Surrogate-model predictions

formula, functional, remark, work of separation [J/m2]
Im-3m Nb(100) on Ibam Ba2ZnSb2(010), ML-estimated r2SCAN+rVV10, this method failed a lab check: work of separation, 1.24
TaN(10-10) (P-62m) on top of orthorhombic PdGe(101), ML-estimated r2SCAN+rVV10, -, 2.9
tetragonal ZnF2(110) on top of tetragonal Ca4As2O(001), ML-estimated r2SCAN+rVV10, -, 1.01
Nb(110) on TeO2(101) (paratellurite structure), ML-estimated r2SCAN+rVV10, this method failed a lab check: a work of adhesion's change between two substrates, 3.51
hexagonal Mo2GaC(10-10) on top of trigonal La2O3(0001), ML-estimated r2SCAN+rVV10, this method failed a lab check: work of separation, 0.79
L12 ThRh3(111) on top of hexagonal InGaO3(0001), ML-estimated r2SCAN+rVV10, this method failed a lab check: work of separation, 2.47
P63/mmc NbSe2(0001) on Pbcn Mo2C(010), ML-estimated r2SCAN+rVV10, -, 1.98
cubic ScPt3(100) on top of tetragonal Zr3Te(110), ML-estimated r2SCAN+rVV10, -, 5.31
Fdd2 PdF4(010) on P4/nmm CaHCl(001), ML-estimated r2SCAN+rVV10, -, 0.91
face-centered cubic Au(110) on top of tetragonal BaWO4(001), ML-estimated r2SCAN+rVV10, this method failed a lab check: work of separation, 0.61
hexagonal Nb3S4(11-20) on top of tetragonal NbAs(001), ML-estimated r2SCAN+rVV10, -, 2.7
Fddd TiSi2(010) on Fm-3m YH2(111), ML-estimated r2SCAN+rVV10, -, 1.83